A fitted model's guesses for materials that may not exist.

When Si1−xGex (x = 0.96875)/Cd0.9375Mg0.0625S0.9375Te0.0625, pseudomorphic on GaAs(001) is calculated with ML-HSE06 + spin-orbit coupling (remark: this method failed a lab check), the CBO (Cd0.9375Mg0.0625S0.9375Te0.0625 relative to Si0.03125Ge0.96875) is -0.46 eV.
We ran ML-HSE06 + spin-orbit coupling on In0.8125Ga0.1875As0.6875P0.3125/InxGa1−xAs (x = 0.375), pseudomorphic on InP(001) (remark: this method failed a lab check) and found that its CBO (In0.375Ga0.625As relative to In0.8125Ga0.1875As0.6875P0.3125) is -0.01 eV.
We ran ML-HSE06 + spin-orbit coupling on InP/GaAs1−xSbx (x = 0.5), pseudomorphic on InAs(001) (remark: this method failed a lab check) and found that its CBO (GaAs0.5Sb0.5 relative to InP) is 0.00 eV.
We ran ML-HSE06 + spin-orbit coupling on Bi1−xGex (x = 0.28125)/Ge, pseudomorphic on In0.25Ga0.75As(001) (remark: this method failed a lab check) and found that its CBO (Ge relative to Bi0.71875Ge0.28125) is -0.02 eV.
When In0.0625Ga0.9375P0.3125Sb0.6875/In0.5Ga0.5As0.875P0.125 on Al0.5625Ga0.4375P(001) is calculated with ML-HSE06 + spin-orbit coupling (remark: this method failed a lab check), the CBO (In0.5Ga0.5As0.875P0.125 relative to In0.0625Ga0.9375P0.3125Sb0.6875) is -0.14 eV.
We ran ML-HSE06 + spin-orbit coupling on ZnS0.1875Se0.4375Te0.375/InxGa1−xP (x = 0.75), pseudomorphic on GaAs(001) (remark: this method failed a lab check) and found that its CBO (In0.75Ga0.25P relative to ZnS0.1875Se0.4375Te0.375) is -0.38 eV.
We ran ML-HSE06 + spin-orbit coupling on In0.1875Ga0.8125P0.1875Sb0.8125/InAs, pseudomorphic on GaSb(001) (remark: this method failed a lab check) and found that its CBO (InAs relative to In0.1875Ga0.8125P0.1875Sb0.8125) is -0.68 eV.
We ran ML-HSE06 + spin-orbit coupling on AlAs1−xPx (x = 0.375)/ZnS1−xSex (x = 0.8125), pseudomorphic on Ge(110) (remark: this method failed a lab check) and found that its CBO (ZnS0.1875Se0.8125 relative to AlAs0.625P0.375) is -0.09 eV.
We ran ML-HSE06 + spin-orbit coupling on AlxGa1−xN (x = 0.5)/In0.125Al0.4375Ga0.4375N, pseudomorphic on AlN(0001) (remark: this method failed a lab check) and found that its CBO (In0.125Al0.4375Ga0.4375N relative to Al0.5Ga0.5N) is -0.57 eV.
We ran ML-HSE06 + spin-orbit coupling on Si1−xGex (x = 0.25)/Si1−xGex (x = 0.65625), pseudomorphic on Si0.1875Ge0.8125(001) (remark: this method failed a lab check) and found that its CBO (Si0.34375Ge0.65625 relative to Si0.75Ge0.25) is 0.40 eV.
When In0.375Al0.125Ga0.5As/In0.5625Al0.4375As0.375P0.625, pseudomorphic on InP(110) is calculated with ML-HSE06 + spin-orbit coupling (remark: this method failed a lab check), the CBO (In0.5625Al0.4375As0.375P0.625 relative to In0.375Al0.125Ga0.5As) is 0.46 eV.
We ran ML-HSE06 + spin-orbit coupling on CdSe1−xTex (x = 0.25)/AlxGa1−xSb (x = 0.875), pseudomorphic on GaSb(001) (remark: this method failed a lab check) and found that its CBO (Al0.875Ga0.125Sb relative to CdSe0.75Te0.25) is 1.16 eV.
When InAs/MgSe0.5Te0.5 on InAs(110) is calculated with ML-HSE06 + spin-orbit coupling (remark: this method failed a lab check), the CBO (MgSe0.5Te0.5 relative to InAs) is 1.55 eV.
We ran ML-HSE06 + spin-orbit coupling on MgS/Al0.4375Ga0.5625As0.8125Sb0.1875, pseudomorphic on GaAs(001) (remark: this method failed a lab check) and found that its CBO (Al0.4375Ga0.5625As0.8125Sb0.1875 relative to MgS) is -0.12 eV.
We ran ML-HSE06 + spin-orbit coupling on In0.25Ga0.75As0.625P0.375/In0.375Ga0.625As0.375P0.625, pseudomorphic on AlAs0.8125P0.1875(001) (remark: this method failed a lab check) and found that its CBO (In0.375Ga0.625As0.375P0.625 relative to In0.25Ga0.75As0.625P0.375) is 0.04 eV.
We ran ML-HSE06 + spin-orbit coupling on InxGa1−xAs (x = 0.125)/In0.5Ga0.5As0.5625P0.4375, pseudomorphic on GaAs(001) (remark: this method failed a lab check) and found that its CBO (In0.5Ga0.5As0.5625P0.4375 relative to In0.125Ga0.875As) is 0.02 eV.